Estimates for ideal, clean interfaces

cubic Pd(110)/tetragonal ZnGeAs2(100) junction | ML-predicted r²SCAN+rVV10 (remark: this method failed a lab check: work of separation) | work of separation: 2.9 J/m²
rhombohedral Y2C(0001)/rhombohedral Sb2Te3(0001) junction | ML-predicted r²SCAN+rVV10 (remark: this method failed a lab check: work of separation) | work of separation: 2 J/m²
P-3m1 Sb2Te(0001) on Pm-3m LaSn3(111) | ML-predicted r²SCAN+rVV10 | work of separation: 0.7 J/m²
monoclinic Ga4GeO8(001)/tetragonal MgH2(100) junction | ML-predicted r²SCAN+rVV10 | work of separation: 1.5 J/m²